Estimated by a model fitted to DFT

## 4H-SiC (P63mc), N on the Si sublattice in the first coordination shell of one B atom in place of a host C atom
ML-predicted HSE06 results
remark: shallow levels aren't counted
ε(0/-1) referenced to the valence band edge: 2.71 eV

## silicon, S occupying one Si site in the first coordination shell of substitutional B on the Si site
estimated HSE06 results
remark: shallow levels aren't counted
(+1/0) level measured from the valence band maximum: 0.84 eV

## ferroelectric orthorhombic HfO₂, Hf interstitial paired with the vanadium interstitial
surrogate HSE06 hybrid DFT results
remark: shallow levels aren't counted
transition level above valence band (+4/+3): 3.44 eV

## monoclinic ZrO2, Te on O's site next to Ti on Zr's site
ML-predicted HSE06 results
remark: shallow levels aren't counted
position of the -1/-2 level above the VBM: 5.06 eV

## α-Al2O3 (R-3c), Zn-on-Al substitution as a nearest neighbour of P occupying one Al site
estimated HSE06 results
remark: shallow levels aren't counted
-3/-5 ionization level above the VBM: 7.74 eV

## beta-Ga2O3, Mo_Ga-N_O pair
ML-estimated HSE06 results
remark: shallow levels aren't counted
position of the 0/-1 level above the VBM: 3.9 eV